triclinic Y3GaO6 (P-1, triclinic), (11-1)-oriented surface, from the bulk band edges by ML-HSE06 → VBM depth below vacuum 7.09 eV
ZnIn22SnS32 (P-42m), (111) surface by ML-r2SCAN+rVV10 → specific surface energy 0.48 J/m²
CaZrO3(001) covered by Au(111) by ML-r2SCAN+rVV10 (remark: this method failed a lab check) → work of separation W_sep 0.84 J/m²
rhombohedral ZnLiBr3 (R3c, rhombohedral) by ML-r2SCAN+rVV10 → m_e* 0.37 m_0
glassy Al0.74Y0.17Ti0.09O1.55 by ML-r2SCAN (remark: a learned potential made the glass) → dielectric constant κ (static) 11.6
trigonal BiCsS2 (P3m1, trigonal), (10-12)-oriented surface, from the bulk band edges by ML-r2SCAN+rVV10 → VBM depth below vacuum 4.46 eV
triclinic Mo14Ti2ZnS31 (P1, triclinic), (001)-oriented surface by ML-r2SCAN → H adsorption energy (r2SCAN) -0.29 eV
monoclinic Te14H14AgAs5O3 (P2/c, monoclinic), Ag vacancy diffusion, ion charge: 1, path: the easiest by ML-HSE06 on a learned potential's paths → diffusion barrier 0.73 eV